Approximate values from a learned model for real and hypothetical materials (not calculations).

| compound | symmetry | system | method | remark | result |
|---|---|---|---|---|---|
| Sr$_{8}$Bi$_{4}$OF$_{2}$(001) slab | I4/mmm | - | ML-DFT (r2SCAN) | - | valence band maximum below the vacuum level 3.44 eV |
| CuZn(110) on W2C(101) (ζ-Fe2N structure) | - | - | ML-r2SCAN+rVV10 | this method failed a lab check | ideal work of separation 3.18 J/m² |
| V$_{6}$FeAl(221) slab | Pm$\bar{3}$ | - | ML-DFT (r2SCAN) | - | E$_{surf}$ 2.78 J/m² |
| Sr$_{2}$Cd(BO$_{3}$)$_{2}$ | P1 | - | ML-DFT (r2SCAN) | - | B$_{0}$ 88 GPa |
| Na6Ge4PbO12 | R-3m | (10-11) surface, from the bulk band edges | ML-DFT (r2SCAN) | - | valence band maximum below the vacuum level 4.95 eV |
| GaAs$_{0.8125}$P$_{0.1875}$/GaSb heterostructure on Ge(110) | - | - | ML-HSE06 + SOC | this method failed a lab check | conduction band offset ΔE$_{c}$ (positive if lower in GaAs$_{0.8125}$P$_{0.1875}$) -0.07 eV |
| CeHf6Sn2B7 | P4/nmm | - | ML-DFT (r2SCAN) | - | ΔE$_{f}$ -0.82 eV atom⁻¹ |
| DyYS$_{3}$ | P2/m | - | ML-rev-vdW-DF2 | - | ΔE$_{f}$ -2.22 eV atom⁻¹ |
| Mg–Ga–As–Se glass (12 at.% Mg, 11 at.% Ga, 36 at.% As and 41 at.% Se) | - | - | ML-r2SCAN+D3 | a learned potential made the glass | energy of formation -0.38 eV atom⁻¹ |
| Cu (111) in contact with fluorite-structured SrF$_{2}$ (111) | - | - | ML-r2SCAN+rVV10 with HSE06 band edges | - | E$_{c}$ − E$_{F}$ at the interface 3.70 eV |
| niobium barium silicon oxide glass (Ba/(Nb+Ba+Si) = 0.4, Si/(Nb+Ba+Si) = 0.05) | - | - | ML-r2SCAN+rVV10 | a learned potential made the glass | density (d) 4.80 g/cm³ |
| aluminum strontium oxide glass (Sr/(Al+Sr) = 0.08) | - | - | ML-DFT (r2SCAN) | a learned potential made the glass | estimated bandgap energy with band tails included 4.07 eV |
| Cs$_{4}$CaNi$_{3}$F$_{12}$ | R$\bar{3}$m | - | ML-r2SCAN+U and HSE06 | - | static dielectric constant 6.37 |
| Ni$_{3}$Al$_{2}$Sb$_{2}$ | R$\bar{3}$m | - | ML-DFT (r2SCAN) | - | shear modulus of elasticity 30.4 GPa |
| Cs$_{2}$Sc$_{2}$HfSe$_{6}$ | C2/m | Zr$_{Sc}$ | ML-r2SCAN+rVV10 with HSE06 band edges | further charges may be stable | transition level ε(+/0) measured from the VBM 1.66 eV |
| I4/mcm Ta2B(001) on P21/c SrNb2O6(010), fit 4 | - | - | ML-r2SCAN+rVV10 with HSE06 band edges | this method failed a lab check | E$_{c}$ − E$_{F}$ at the interface 0.41 eV |
| LiAlSi2O6 | C2/c | B on Si's site, in the growth that favours it most | ML-r2SCAN with HSE06 band edges | further charges may be stable | defect formation energy E^f for a mid-gap Fermi level 0.15 eV |
| KAl(TeO$_{3}$)$_{2}$ | P6$_{3}$22 | for T = 300 K | ML-DFT (r2SCAN) | - | lattice thermal conductivity without isotope scattering 2.63 W/(m·K) |
| CuZn/Ge (001) interface | - | - | ML-r2SCAN with HSE06 band edges | this method failed a lab check | E$_{c}$ − E$_{F}$ at the interface 0.58 eV |
| ZnSiAsP | I2$_{1}$2$_{1}$2$_{1}$ | V$_{Zn}$, growth conditions most conducive to defect formation | ML-r2SCAN with HSE06 band edges | further charges may be stable | defect formation energy E^f for a mid-gap Fermi level 1.49 eV |
| Pm$\bar{3}$m Sc$_{3}$InN (110)/I$\bar{4}$2m Ag$_{2}$BaGeS$_{4}$ (001) junction | - | - | ML-r2SCAN+rVV10 | this method failed a lab check | ideal work of separation 2.00 J/m² |
| Cs$_{2}$BeInMoF$_{8}$(111) slab | Fm$\bar{3}$m | - | ML-DFT (r2SCAN) | - | valence band maximum below the vacuum level 4.48 eV |
| Ca$_{15}$CdS$_{16}$ | Im$\bar{3}$m | - | ML-r2SCAN, averaged at 300 K, over all directions | - | mean hole effective mass m$_{h}$* 1.00 m0 |
| BaB$_{2}$Se$_{4}$ | Cccm | temperature: 300 | ML-r2SCAN+rVV10 | - | κ$_{L}$ (avg., isotopically pure, 300 K, r2SCAN-BTE) 4.1 W/(m·K) |
| AgRhO2 | R-3m | - | ML-HSE06 with spin-orbit coupling where it matters, averaged at 300 K, over all directions | - | average effective mass of holes with the HSE06 hybrid functional 2.22 m0 |
| bilayer of GdS$_{3}$ | - | - | ML-r2SCAN+rVV10 | this method failed a lab check | W$_{sep}$ 0.329 J/m² |
| amorphous Si74Er22In4 oxide | - | - | ML-r2SCAN+rVV10 | a learned potential made the glass | density (d) 3.81 g/cm³ |
| P4/mbm V$_{3}$B$_{2}$ (100)/Pnma Ca$_{2}$Sn (001) junction | - | - | ML-r2SCAN+rVV10 | this method failed a lab check | ideal work of separation 2.38 J/m² |
| I4/mmm NbGa$_{3}$ (101)/F$\bar{4}$3m ZnS (100) | - | - | ML-r2SCAN+rVV10 with HSE06 band edges | this method failed a lab check | E$_{c}$ − E$_{F}$ at the interface 1.62 eV |
| Cu$_{2}$GaPbO$_{4}$ | P$\bar{3}$m1 | - | ML-DFT (r2SCAN) | - | clamped-ion permittivity ε$_{∞}$ computed with the r2SCAN functional 6.44 |
| Tl$_{2}$Hf$_{5}$O$_{13}$ | R3 | - | ML-DFT (r2SCAN) | - | estimated band gap 2.07 eV |
| Ti$_{8}$CS$_{7}$ | Fm$\bar{3}$m | - | ML-DFT (r2SCAN) | - | direction-averaged coefficient of linear thermal expansion (CLTE) at 300 K 10.1 ×10⁻⁶ K⁻¹ |